Please note that all values here are machine-learned estimates of the indicated method's results, not actual calculations or measurements. Some random noise has been added.

For reference, the surrogate HSE06 pair stabilization energy (energy saved by combining two neutral defects into a neutral complex) for SiGe, ordered as zinc blende (the real alloy is random) with substitutional Ca on the Si site sitting right next to the Sn_Si substitutional defect is -0.10 eV.
For the Ir(111)/ZrO2(111) (baddeleyite structure) interface with O at 9.1 atoms per nm² (remark: not checked against measurements), surrogate r2SCAN gives the work of separation (relaxed, with the impurity staying on whichever surface gives the lower energy) as 0.26 J/m².
The value we adopt for the surrogate r2SCAN relaxed work of separation of a film of TiAl(101) on ZrO2-ended cubic perovskite-type BaZrO3(001) with 9.7e14 atoms/cm² of H at the interface (remark: not checked against measurements) is 0.6 J/m2.
Modelling the B monovacancy and Pd on the B sublattice in adjacent positions in the cubic BN lattice (remark: all defects neutral) with surrogate HSE06, one finds that the defect-defect binding energy is 3.3 eV.
The surrogate HSE06 result for the neutral binding energy (referenced to the two isolated neutral defects, positive if pairing is favoured) of Sb occupying one Ge site immediately neighbouring the S interstitial in GeO2 (P42/mnm) is 1.21 eV.
